Machine-learning estimates, not calculations

A nearest-neighbor Cl(i)–N(As) pair in c-BAs was studied in ML-HSE06, where its binding energy (positive if they attract) (N_As(0) + Cl_i(+1) → N_As–Cl_i(+1)) equals 1.36 eV.

Within ML-estimated r2SCAN, Ge(i) diffusion in tetragonal SnO in P4/nmm, no. 129 (q=-2) is found to have a migration barrier of 0.9 eV.